## ZnTe(110) with a NbPd₃ overlayer
ML-r2SCAN with HSE06 band edges results
remark: this method failed a lab check
n-type barrier height: 1.1 eV

## Cr₂PtGe₃ (P2₁2₁2₁, No. 19)
ML-r²SCAN results
bulk modulus B: 99 GPa

## K₂NiF₄ (Imm2, No. 44)
ML-r2SCAN+U+rVV10 results
mh: 11 m₀

## YRhAl₂ (023) surface (Cmcm, No. 63)
ML-RPBE results
ΔE_N (RPBE): -1.4 eV

## melt-quenched amorphous Si–As–Sb–Se (6 at.% Si, 7 at.% As, 7 at.% Sb and 80 at.% Se)
ML-r2SCAN+D3 results
remark: a learned potential made the glass
estimated Eg excluding tail states: 1.5 eV

## monolayer WSe2 on VSe2
ML-r2SCAN+rVV10 with HSE06 band edges results
remark: this method failed a lab check
n-type barrier height: 1.6 eV

## LiMgPdAl (110) surface (F4̄3m, No. 216)
ML-r²SCAN results
E_ads(O) from r2SCAN: -1.7 eV

## Ca₂Mg₄CdSe₅S₂ (Immm, No. 71)
ML-HSE06 results
ion-clamped dielectric constant: 5.8